Rough figures, taken from calculations and perturbed at random.

Q: What is the approximate r2SCAN meta-GGA ΔE_seg (Si₀.₅Ge₀.₅ bulk → interface) for Sb in place of Ge or Si at the interface of Si0.5Ge0.5 on Si(111) (1.95×10¹⁴ per cm²) (remark: the alloy is an ordered stand-in)? A: -0.06 eV.
For a system consisting of the Te_P-O_P complex in GaP, the approximate HSE06 hybrid DFT association energy ((O_P–Te_P)²⁺ formed from O_P⁺ + Te_P⁺, isolated defects minus complex) is -0.5 eV.
Our approximate r²SCAN+rVV10 with HSE06 band edges estimate of the Schottky barrier height for electrons for orthorhombic TaNi₃(010) on an InSe(0001) (P6₃/mmc) substrate (remark: this method failed a lab check: a barrier's change between two metals on one substrate) is 0.35 eV.
Next is the V_O-Ca_Zr complex in baddeleyite (ZrO₂) (remark: the host may rearrange around Ca_Zr–v_O(+2); a lower state of Ca_Zr–v_O(+2) may be missing; the host may rearrange around Ca_Zr(0)), where approximate r2SCAN meta-GGA puts the association energy ((Ca_Zr–V_O)²⁺ formed from Ca_Zr⁰ + V_O²⁺, isolated defects minus complex) at 0.55 eV.
Approximate HSE06 + spin-orbit coupling | an In₀.₁₈₇₅Al₀.₆₂₅Ga₀.₁₈₇₅As/AlGaAs (Al fraction 0.625) heterostructure on AlP₀.₆₂₅Sb₀.₃₇₅(001) | valence-band edge of In₀.₁₈₇₅Al₀.₆₂₅Ga₀.₁₈₇₅As above that of Al₀.₆₂₅Ga₀.₃₇₅As | about -0.03 eV
Next is the Hᵢ-F_O complex in monoclinic HfO₂ (P2₁/c), where approximate HSE06 hybrid DFT puts the metastable donor ionization energy (+/0) at 3.61 eV.
The association energy ((Mg_Si–O_C)⁺ formed from Mg_Si⁻ + O_C²⁺, isolated defects minus complex) for Mg on Si's site next to O on C's site in 4H-SiC (P63mc), according to approximate HSE06 hybrid DFT, is 2.86 eV.
